ML estimates for possibly hypothetical materials (not calculations):

With ML-DFT-r2SCAN, we obtain for Nb6Mo2Rh [#12] an elastic anisotropy index Aᵁ of 0.23.